Estimates for ideal, clean interfaces

Formula	Functional	Remark	Work of interfacial separation [J/m²]
Fm-3m Co(100) on Fd-3m ZnAl2S4(111)	surrogate r2SCAN+rVV10	this method failed a lab check: work of separation	1.48
Fm3̄m LaN(100) on Fm3̄m NaCl(110)	surrogate r2SCAN+rVV10	-	0.39